Approximate values from a learned model for possibly hypothetical materials

formula, symmetry, functional, result
CaAl5Bi2, Immm, ML-r2SCAN, interband ε2 (1 eV) 39.8
Ag₇AuCu₁₂Mg₂, No. 82, ML-r2SCAN, absorption of a small sphere in water (400 to 700 nm) 27.0 μm²/μm³
FeO₁₆Pt₁₅, No. 69, ML-r2SCAN+U, volume 12.8 Å³ per atom
GeLi₆Zn, No. 139, ML-r2SCAN, sunlight absorbed by an opaque piece 32.6 %
TiAlAs2, P3m1, ML-r2SCAN, elastic constant (C11) 145 GPa
Ra2GaO3, P-31m, ML-r2SCAN, density 7.48 g/cm³
H₄NiRh₄Y₂, No. 69, ML-r2SCAN, daylight through a 10 nm film 26.9 %
Cd₂Cl₇CsK₂, No. 155, ML-r2SCAN+rVV10 shifted to the HSE06 gap, birefringence at long wavelengths 0.0062
CsF₁₂NaTlY₃, No. 1, ML-r2SCAN, distance to the next conduction band 0.46 eV
Au₅Zr, No. 12, ML-r2SCAN, sunlight absorbed by an opaque piece 43.4 %
PdRu₂Zr₄, No. 166, ML-r2SCAN, mean interband ε2 from 800 to 2500 nm 36.0
HoPdTl, No. 189, ML-r2SCAN, hydrostatic bulk modulus 94 GPa
AuInSc, No. 194, ML-r2SCAN, states at Fermi level with spin-orbit coupling 0.488 per eV per atom
HfRb₂Sb₂Sc₃Se₁₀, No. 2, ML-r2SCAN+rVV10 shifted to the HSE06 gap, direct absorption at 589 nm 3.7 per μm
Cr₃InMg₂S₈, No. 166, ML-r2SCAN and HSE06, birefringence 0.101
cubic Ag₂O(110)/tetragonal InGaAs₂(112) [zincblende (110)], -, ML-r2SCAN+rVV10, interface dipole -0.29 eV